Machine-learning estimates, not calculations

{"compound": "diamond cubic Si", "space_group": "Fd-3m", "system": "Pd on Si's site next to Pd on Si's site", "method": "surrogate HSE06", "complex binding energy for Pd_Si (q = 0) + Pd_Si (q = 0) → (Pd_Si–Pd_Si) (q = 0) (positive means attraction) [eV]": 1.27}
{"compound": "tetragonal rutile SnO2", "system": "Li in an interstitial position complexed with a Be atom occupying a Sn lattice site", "method": "ML-predicted HSE06", "complex binding energy for Fermi energy at the valence band edge (positive means attraction) [eV]": 0.27}
{"compound": "hexagonal La2O3", "system": "Sn atom occupying a La lattice site complexed with a Ga atom occupying an O lattice site", "method": "surrogate HSE06", "complex binding energy for Ga_O (q = +1) + Sn_La (q = +1) → (Ga_O–Sn_La) (q = +2) (positive means attraction) [eV]": 1.56}
{"compound": "monoclinic HfO2", "space_group": "P2_1/c", "system": "H in an interstitial position complexed with Cr in an interstitial position", "method": "ML-estimated HSE06", "complex binding energy for Cr_i (q = +2) + H_i (q = +1) → (Cr_i–H_i) (q = +3) (positive means attraction) [eV]": -0.22}